Al(100)–monolayer MoSi<sub>2</sub>N<sub>4</sub> interface; ML-r²SCAN+rVV10 with HSE06 band edges (remark: this method failed a lab check); n-type barrier height 0.65 eV
monolayer WS2 on Mo(110); ML-r²SCAN+rVV10 with HSE06 band edges (remark: this method failed a lab check); n-type barrier height 0.75 eV
CoSi<sub>2</sub>(111)–monolayer Bi<sub>2</sub>Te<sub>3</sub> interface; ML-r²SCAN+rVV10 with HSE06 band edges (remark: this method failed a lab check); n-type barrier height -0.57 eV
Zn(10-10)–monolayer ZrSe<sub>2</sub> interface; ML-r²SCAN+rVV10 with HSE06 band edges (remark: this method failed a lab check); n-type barrier height 0.26 eV
monolayer PtTe2 on Pb(111); ML-r²SCAN+rVV10 with HSE06 band edges (remark: this method failed a lab check); n-type barrier height 0.62 eV
monolayer GaTe on As(0001); ML-r²SCAN+rVV10 with HSE06 band edges (remark: this method failed a lab check); n-type barrier height 0.68 eV
Rh(111)–monolayer Bi<sub>2</sub>Te<sub>3</sub> interface; ML-r²SCAN+rVV10 with HSE06 band edges (remark: this method failed a lab check); n-type barrier height -0.59 eV
PdTe<sub>2</sub>–monolayer GeSe interface; ML-r²SCAN+rVV10 with HSE06 band edges (remark: this method failed a lab check); n-type barrier height 1.30 eV